Values estimated by a neural network for real and hypothetical materials.

When Co6 Nb2 Ni6 Rh3 Y1 (Pmmm, #47) is calculated with ML-r2SCAN, the spectral width of the indefinite-permittivity range is 0.000 eV.

When Al8 Sb1 (I4/mmm, #139) is calculated with ML-r2SCAN, the spectral width of the indefinite-permittivity range is 0.000 eV.

When BaAl6ReSn6Rh4 (Pnma) is calculated with ML-r2SCAN, the spectral width of the indefinite-permittivity range is 0.000 eV.

We ran ML-r2SCAN on Ga3 Pd1 Pt4 Y2 (P-4m2, #115) and found that its spectral width of the indefinite-permittivity range is 0.000 eV.